ML estimates for known or invented materials (not first-principles results).

Q: What does ML-HSE give for Cs<sub>2</sub>HgMnCl<sub>6</sub> (space group Fm-3m)?
A: The predicted energy gap is 1.58 eV.

Q: What does ML-HSE give for Sr<sub>3</sub>HfO<sub>5</sub> (space group P4/mmm)?
A: The predicted energy gap is 4.30 eV.

Task: estimate the ML-HSE06+D3 result for Fr<sub>3</sub>KW<sub>2</sub>S<sub>8</sub> (space group Pbcn).
Answer: predicted energy gap 2.92 eV

Task: estimate the ML-HSE result for ZnMn<sub>2</sub>Ge<sub>4</sub>S<sub>12</sub> (space group P1).
Answer: predicted energy gap 1.32 eV

Task: estimate the ML-HSE result for Cs<sub>2</sub>SrLi<sub>2</sub>YbMgAs<sub>4</sub> (space group P-1).
Answer: predicted energy gap 0.72 eV

Q: What does ML-HSE give for Ge<sub>6</sub>H<sub>12</sub>N<sub>2</sub>O<sub>3</sub> (space group P4<sub>2</sub>/ncm)?
A: The predicted energy gap is 4.12 eV.

Task: estimate the ML-HSE result for OsOF2 (space group Pca21).
Answer: predicted energy gap 1.66 eV

Task: estimate the ML-HSE result for C<sub>12</sub>H<sub>8</sub>ClNO<sub>5</sub>Se (space group P-1).
Answer: predicted energy gap 3.19 eV

Task: estimate the ML-HSE result for PbInS<sub>2</sub>Br (space group P2<sub>1</sub>/m).
Answer: predicted energy gap 2.51 eV

Q: What does ML-GW (G0W0 from HSE06) give for BaInAlF<sub>6</sub> (space group P3m1)?
A: The predicted energy gap is 7.01 eV.

Q: What does ML-HSE give for Zr<sub>2</sub>Bi (space group I4/mmm)?
A: The predicted energy gap is 0.00 eV.

Task: estimate the ML-HSE result for Bi<sub>2</sub>CdO<sub>4</sub> (space group P4<sub>2</sub>/mbc).
Answer: predicted energy gap 3.65 eV

Task: estimate the ML-DD-RSH-CAM with spin-orbit coupling result for AgFe<sub>3</sub>S<sub>4</sub> (space group P-1).
Answer: predicted energy gap 1.93 eV

Task: estimate the ML-HSE result for CaTc<sub>2</sub>O<sub>8</sub> (space group P-1).
Answer: predicted energy gap 4.31 eV

Q: What does ML-HSE give for NaLi<sub>2</sub>LaBi<sub>2</sub> (space group P-3m1)?
A: The predicted energy gap is 0.51 eV.

Q: What does ML-HSE give for Ge<sub>3</sub>TiO<sub>5</sub> (space group P2<sub>1</sub>)?
A: The predicted energy gap is 2.43 eV.

Task: estimate the ML-HSE result for Ti<sub>18</sub>H<sub>10</sub>Zn<sub>4</sub> (space group P-1).
Answer: predicted energy gap 0.00 eV

Q: What does ML-HSE give for HPO<sub>3</sub> (space group C2/m)?
A: The predicted energy gap is 8.10 eV.

Q: What does ML-HSE give for KIr<sub>2</sub>B<sub>2</sub> (space group I4/mmm)?
A: The predicted energy gap is 0.00 eV.

Q: What does ML-HSE give for Cu<sub>2</sub>MnTiO<sub>4</sub> (space group C2/m)?
A: The predicted energy gap is 1.99 eV.

Task: estimate the ML-HSE result for Te17H26I2O9 (space group P1).
Answer: predicted energy gap 1.02 eV

Q: What does ML-HSE give for Pb<sub>6</sub>Mn<sub>3</sub>Br<sub>14</sub> (space group P3)?
A: The predicted energy gap is 3.42 eV.

Q: What does ML-HSE give for LaGa13As14 (space group C2221)?
A: The predicted energy gap is 1.07 eV.

Q: What does ML-HSE give for BaSn<sub>2</sub>Cl<sub>6</sub> (space group C2/m)?
A: The predicted energy gap is 3.96 eV.

Q: What does ML-HSE give for Sr<sub>2</sub>YF<sub>8</sub> (space group P-1)?
A: The predicted energy gap is 2.54 eV.

Q: What does ML-HSE give for Ce<sub>3</sub>Y<sub>8</sub>Th<sub>3</sub>Te<sub>12</sub>O<sub>12</sub> (space group P2)?
A: The predicted energy gap is 0.79 eV.

Task: estimate the ML-HSE result for Tl<sub>4</sub>BaSe<sub>7</sub> (space group P4/mbm).
Answer: predicted energy gap 0.79 eV

Q: What does ML-HSE give for Rb<sub>3</sub>In<sub>2</sub>P<sub>3</sub> (space group Cmce)?
A: The predicted energy gap is 1.71 eV.

Q: What does ML-HSE give for Zn<sub>3</sub>Cu<sub>6</sub>Si<sub>3</sub>Se<sub>7</sub>S<sub>7</sub> (space group Fmm2)?
A: The predicted energy gap is 0.17 eV.

Task: estimate the ML-HSE result for Te15H2Pt7Cl48 (space group P-1).
Answer: predicted energy gap 2.19 eV

Task: estimate the ML-GW (G0W0 from r2SCAN) result for Sn<sub>2</sub>Cu<sub>2</sub>HfS<sub>5</sub> (space group C2/m).
Answer: predicted energy gap 0.94 eV

Task: estimate the ML-HSE result for Li25Nb3O18 (space group P-3).
Answer: predicted energy gap 1.38 eV